Output of a DFT surrogate for possibly hypothetical materials (not simulated directly)

When the (023) surface of yttrium nickel hydride (YNiH3) (space group Cmcm, #63) is calculated with an ML model of the study of adsorption in HSE06+D4 (starting from r²SCAN's structures), the ΔE_H* (HSE06+D4) is -0.5 eV. When the (110) surface of RhAl7O12 (space group P-1) is calculated with ML-r2SCAN, the E_ads(H) from r2SCAN is -0.7 eV. We ran an ML model of the study of adsorption in HSE06 (starting from r²SCAN's structures) on the (0001) surface of Ge3MoN4 (space group P-3m1, #164) and found that its HSE06 adsorption energy of H is 0.5 eV. When the (11-20) surface of ZnAlSbSe (space group R3m) is calculated with ML-RPBE, the E_ads(O) from RPBE is -0.3 eV.